Machine-learning estimates, not calculations

crystal; space group; system; functional; remark; result
Si2N2O; Cmc21; Ca on Si's site next to Zr on Si's site; surrogate HSE06; -; binding energy (positive if they attract) (between neutral defects) 0.83 eV
ordered Hf0.5Zr0.5O2; Pc; boron–nitrogen defect pair (B_Zr–N_O), chemically ordered alloy; surrogate HSE06; shallow levels aren't counted; transition level above valence band (+3/+2) 2 eV